These calculated values have been blurred a little, so none is exact

Q: What does approximate DFT-HSE06 give for H at an interstitial site complexed with C incorporated on the O sublattice (H(i)–C(O)) in monoclinic ordered Hf0.5Zr0.5O2 (space group Pc) (chemically ordered alloy) (remark: the host may rearrange around C_O–H_i(+7); C_O–H_i(+7) may not be converged)?
A: The (+5/+7) charge transition level above the VBM is 2.28 eV.

Task: estimate the approximate DFT-HSE06 result for Be incorporated on the Si sublattice complexed with B incorporated on the C sublattice (Be(Si)–B(C)) in 4H-SiC (space group P6_3mc) (remark: B_C–Be_Si can rearrange into a lower defect).
Answer: (-2/-1) charge transition level above the VBM 2.51 eV

Q: What does approximate DFT-HSE06 give for Mg incorporated on the Al sublattice complexed with C incorporated on the N sublattice (Mg(Al)–C(N)) in wurtzite AlN (space group P6_3mc)?
A: The (-1/0) charge transition level above the VBM is 1.48 eV.

Task: estimate the approximate DFT-HSE06 result for N incorporated on the O sublattice complexed with C incorporated on the O sublattice (N(O)–C(O)) in monoclinic HfO2 (remark: the host may rearrange around C_O–N_O(+5); a level of C_O–N_O may be missing).
Answer: (+3/+5) charge transition level above the VBM 2.3 eV

Q: What does approximate DFT-HSE06 give for Na incorporated on the Mg sublattice complexed with N incorporated on the O sublattice (Na(Mg)–N(O)) in cubic MgO (space group Fm-3m)?
A: The (-2/-1) charge transition level above the VBM is 3.46 eV.